## KC$_{10}$NF$_{14}$ (space group P2$_{1}$)
ML-r2SCAN+rVV10 results
bulk modulus: 13 GPa

## Ca$_{2}$Cd$_{5}$Te$_{4}$SeO$_{2}$ (21$\bar{3}$0) surface (space group R$\bar{3}$)
ML-r2SCAN+rVV10 results
ionization potential: 5.2 eV

## Mg$_{3}$CrFe$_{2}$B$_{12}$ (space group Imma)
ML-r2SCAN results
energy of formation: -0.2 eV per atom

## CdSO4 (space group Cmcm), O_S center
ML-DD-RSH-CAM results
remark: further charges may be stable
transition level above valence band (0/-1): 4.3 eV

## VH$_{2}$(111) on top of InGaP$_{2}$(112) [zincblende (110)]
ML-r2SCAN+rVV10 with HSE06 band edges results
remark: this method failed a lab check
electron barrier: 0.7 eV

## Cu$_{2}$CdSiTeS$_{3}$ (110) surface (space group Pmn2$_{1}$), from the bulk band edges
ML-r2SCAN results
ionization potential: 4.9 eV

## a-SiO$_{2}$/a-HfO$_{2}$ interface with Be–Ga oxide interlayer (cation ratio 50:50)
ML-r2SCAN results
remark: a learned potential made the glass; this method failed a lab check; the HfO2 is largely crystalline
threshold shift: 0.13 V

## Nb$_{6}$Mo$_{2}$CN (space group Fm$\bar{3}$m)
ML-r2SCAN results
shear modulus: 105 GPa

## RbErS$_{2}$(10$\bar{1}$4)/ScNbO$_{4}$(110) interface
ML-r2SCAN+rVV10 with HSE06 band edges results
remark: 4f levels left out
valence offset (film less substrate): 2.6 eV

## Ca$_{3}$PF$_{3}$ (space group P2$_{1}$/m), F self-interstitial (F$_\text{i}$)
ML-r2SCAN with HSE06 band edges results
remark: further charges may be stable
transition level above valence band (0/-1): 0.6 eV

## TlW$_{2}$O$_{2}$Cl$_{7}$ (space group P2/c)
ML-r2SCAN+U+rVV10 results
bulk modulus: 20 GPa

## Y$_{4}$As$_{2}$S$_{3}$ (space group P$\bar{3}$m1), As-on-S antisite defect (As$_\text{S}$)
ML-r2SCAN+rVV10 with HSE06 band edges results
remark: further charges may be stable
transition level above valence band (0/-1): 0.3 eV

## BiTiO$_{4}$ (space group P$\bar{1}$)
ML-r2SCAN results
shear modulus: 60 GPa

## amorphous Sn21Al12Te67
ML-r2SCAN+rVV10 results
remark: a learned potential made the glass
Young's modulus: 23 GPa

## cubic Dy$_{2}$O$_{3}$
ML-PBE0 results
static permittivity: 13

## CuGaFeO4 (space group P4122)
ML-r2SCAN+U results
mean electron mass: 5 electron masses

## largely disordered LaMo in contact with amorphous Al$_{2}$O$_{3}$
ML-r2SCAN results
remark: a learned potential made the glass
unrelaxed work of separation: 3.4 J/m²

## Ac2O2(CN2) (space group P63/mmc)
ML-r2SCAN results
estimated band gap: 4.0 eV

## Y7Ge6Se20 (space group P2/m), (001) surface
ML-r2SCAN+rVV10 results
surface energy: 0.1 J/m²

## interface of YAlO$_{3}$ with Ba$_{0.5}$Ca$_{0.5}$Zr$_{0.25}$Hf$_{0.75}$O$_{3}$ on LaGa$_{0.75}$Sc$_{0.25}$O$_{3}$(001)
an ML model of a dielectric-dependent hybrid with spin–orbit coupling results
remark: this method failed a lab check
electron barrier from the first layer into the second: -1.4 eV

## SrSn0.5Ti0.5O3/CaSnO3 on Ba0.5Pb0.5Zr0.5Ge0.5O3(001)
an ML model of a dielectric-dependent hybrid with spin–orbit coupling results
remark: this method failed a lab check
electron barrier from the first layer into the second: -1.0 eV

## VB$_{2}$(10$\bar{1}$1)/BaZrO$_{3}$(100) stack
ML-r2SCAN+rVV10 results
remark: this method failed a lab check
work of separation: 1.3 J/m²

## KCeSe4 (space group P4/nbm)
ML-r2SCAN+rVV10 results
energy of formation: -1.4 eV per atom

## In0.5625Ga0.4375As0.8125Sb0.1875/In0.8125Al0.1875As on GaSb(001)
ML-HSE06 with spin–orbit coupling results
remark: this method failed a lab check
electron barrier from the first layer into the second: 0.1 eV